Task: estimate the ML-r²SCAN with HSE06's shift result for amorphous 42Al$_{2}$O$_{3}$-31.9TiO$_{2}$-15.1B$_{2}$O$_{3}$-10.9Nb$_{2}$O$_{5}$ (mol%) (remark: a learned potential made the glass; this method failed a lab check).
Answer: predicted optical band gap (Tauc) 4.3 eV

Task: estimate the ML-r²SCAN+rVV10 result for a (111) slab of ErSb$_{24}$As$_{7}$S$_{48}$ (Cm) (remark: 4f levels left out).
Answer: VBM depth below vacuum 5.6 eV

Task: estimate the ML-r²SCAN+U result for a neutral Br vacancy in Cs3MnBr5 (I4/mcm) (Br-rich).
Answer: defect formation energy 3.6 eV

Task: estimate the ML-r²SCAN+rVV10 with HSE06 band edges result for the ML antimonene/Re (10-10) interface (remark: this method failed a lab check).
Answer: n-type SBH 1.0 eV

Task: estimate the ML-HSE06, on the structure from r²SCAN result for ScSbS$_{3}$ (R-3c).
Answer: high-frequency dielectric constant (HSE06) 9

Task: estimate the ML-r²SCAN+rVV10 result for a (010) slab of CuNi$_{2}$Ca$_{2}$ (Cmce).
Answer: γ$_{surf}$ 1.0 J/m2

Q: What does ML-r²SCAN+rVV10 with HSE06 band edges give for P4mm PbTiO3(100) on R-3m Bi2Te2Se(0001)?
A: The VBO (PbTiO$_{3}$ relative to Bi$_{2}$Te$_{2}$Se) is -0.5 eV.

Q: What does ML-DFT-r2SCAN give for AgCu$_{5}$Sc$_{6}$ (Cmmm)?
A: The intraband plasma frequency is 4.7 eV.